ML estimates (not simulated directly):

- amorphous titanium hafnium boron oxide (Hf/(Ti+Hf+B) = 0.11, B/(Ti+Hf+B) = 0.09): ML-r2SCAN+rVV10 (remark: a learned potential made the glass) density (d) 4.49 g/cm³
- rhombohedral Ca₂GaInN₂ [R3̄m]: ML-r2SCAN meta-GGA resistivity ρ at 300 K 32.9 uOhm cm
- In₀.₃₇₅Al₀.₁₈₇₅Ga₀.₄₃₇₅N/In₀.₁₂₅Al₀.₁₈₇₅Ga₀.₆₈₇₅N heterojunction grown on GaN(0001): ML-HSE06 with spin–orbit coupling (remark: this method failed a lab check) conduction band step from In₀.₃₇₅Al₀.₁₈₇₅Ga₀.₄₃₇₅N to In₀.₁₂₅Al₀.₁₈₇₅Ga₀.₆₈₇₅N 0.59 eV
- tetragonal As₂CuGa₃Se₂ [P4̄m2], Pt substituting for Ga (Pt_Ga): ML-DD-RSH-CAM (remark: further charges may be stable) E(+/0) - E_VBM 0.46 eV
- β-AlGaO₃/β-(AlₓIn₁₋ₓ)₂O₃ (x = 0.75) heterojunction grown on β-Al₀.₅Ga₁.₅O₃(2̄01): an ML model of a dielectric-dependent hybrid with spin–orbit coupling (remark: this method failed a lab check) conduction band step from β-AlGaO₃ to β-Al₁.₅In₀.₅O₃ 0.09 eV
- monoclinic AtO₆Sr₂Ti [C2/m]: ML-HSE06 hybrid DFT estimated band gap 0.39 eV
- La4Sc2B26C9 [Ima2]: ML-HSE06 with spin-orbit coupling estimated band gap 0.00 eV
- rhombohedral Cd₃Mg₂S₁₁Te₃Zn₉ [R3m], temperature: 300: ML-r2SCAN+rVV10 mean κ_lat at 300 K with no phonon–isotope scattering (r2SCAN phonon BTE) 7.4 W/m·K
- monoclinic CdCsSe₄SnTl [C2/c]: ML-HSE06 hybrid DFT estimated band gap 2.33 eV
- amorphous Ni92Al8 oxynitride with 61% N: ML-r2SCAN with HSE06's shift (remark: a learned potential made the glass; this method failed a lab check) estimated Tauc gap 2.77 eV
- NaI (100) (Fm3̄m)/CuAlS₂ (110) (I4̄2d) interface: ML-r2SCAN+rVV10 with HSE06 band edges valence band step from CuAlS₂ to NaI -0.95 eV
- NiAl(110) on TiO2-ended SrTiO3(001) (cubic perovskite structure): ML-r2SCAN+rVV10 (remark: this method failed a lab check) W_sep 1.30 J/m^2
- amorphous Si-La-O-N (cation ratio Si:La = 65:35, N/(N+O) = 0.4): ML-r2SCAN meta-GGA (remark: a learned potential made the glass) DC dielectric constant 13.9
- orthorhombic KPdRbS₂ [Imm2]: ML-r2SCAN+rVV10 hole eff. mass 1.57 m_0
- orthorhombic AuInP₆TcZn₂ [Pnnm]: ML-r2SCAN+rVV10 bulk modulus K 104 GPa
- hexagonal C₁₁In₁₆Si₁₁V₃₂ (101̄0) surface [P6₃mc]: an ML model of the study of adsorption in HSE06 (starting from r2SCAN's structures) adsorption energy E_ads of O at the HSE06 level -1.53 eV
- Ni(001) on VB(101) (CrB structure): ML-r2SCAN+rVV10 (remark: this method failed a lab check) W_sep 4.80 J/m^2
- SrCsO3 [P63/mmc], neutral O vacancy, O-rich: ML-r2SCAN meta-GGA defect formation energy 0.14 eV
- orthorhombic Al₂BaMgZn₂ [Pmmm]: ML-r2SCAN meta-GGA Drude plasma frequency 4.43 eV
- NaLi3MoO5 [P-1]: ML-r2SCAN+U formation enthalpy -2.20 eV/atom
- hexagonal AsNiSr (101̄1) surface [P6̄m2]: ML-DFT-LDA surface formation energy 1.04 J/m^2
- HfS₂ monolayer/CoSi₂ (111) interface: ML-r2SCAN+rVV10 unrelaxed work of separation W_sep 0.40 J/m^2
- hexagonal GeLaZn [P6₃/mmc]: ML-r2SCAN meta-GGA orientation-averaged linear expansion coefficient α(300 K) 12.1 ppm/°C
- amorphous gallium aluminum oxide (Ga₀.₈₈Al₀.₁₂O₁.₅): ML-HSE06 hybrid DFT (remark: a learned potential made the glass) estimated band gap (tail states included) 4.18 eV
- monoclinic Br₄Na₂Pd (201̄) surface [C2/m]: an ML model of the study of adsorption in HSE06+D4 (starting from r2SCAN's structures) E_ads(H) from HSE06+D4 0.57 eV
- orthorhombic F₄FeNbO₂ [Pmn2₁]: ML-r2SCAN+U and HSE06 ε∞ 3.21
- trigonal AgHf₂S₆Sc (112̄0) surface [P3̄1m]: ML-r2SCAN+rVV10 surface formation energy 0.71 J/m^2
- In31AsO48 [R3]: ML-r2SCAN meta-GGA hole eff. mass 7.8 m_0
- a-SiO₂/a-HfO₂ interface with W–Mg oxide interlayer (cation ratio 75:25): ML-r2SCAN meta-GGA (remark: a learned potential made the glass; this method failed a lab check; the HfO2 is largely crystalline) ΔVT -0.194 V
- SrSnₓTi₁₋ₓO₃ (x = 0.25)/KNbO₃ heterojunction grown on CaSnO₃(001): an ML model of a dielectric-dependent hybrid with spin–orbit coupling (remark: this method failed a lab check) valence band step from KNbO₃ to SrSn₀.₂₅Ti₀.₇₅O₃ -0.07 eV
- InAs/Zn0.1875Cd0.8125Se on Al0.3125Ga0.6875As(001): ML-HSE06 with spin–orbit coupling (remark: this method failed a lab check) conduction band step from InAs to Zn₀.₁₈₇₅Cd₀.₈₁₂₅Se 0.16 eV
- bilayer VTe₂I₂: ML-r2SCAN+rVV10 (remark: this method failed a lab check) work of separation W_sep 0.236 J/m^2